Q: What does ML-DFT (r2SCAN) give for KAlH4P4O14 (space group P-1) (at 300 K)?
A: The median free path (heat carriers) is 9.4 nm.

Task: estimate the ML-r2SCAN+rVV10 result for Y2Te7Pb8S4 (space group P-42m) (at 300 K).
Answer: median free path (heat carriers) 7.2 nm